Estimates, from a fitted model

material=SiTiO4 (I41/a), property=ML-estimated bulk modulus, value=202 GPa
material=MoSeO2F5, property=ML-estimated bulk modulus, value=15.6 GPa
material=Ca0.4Zn1.6As, property=ML-estimated bulk modulus, value=86 GPa
material=Al7Li, property=ML-estimated bulk modulus, value=63 GPa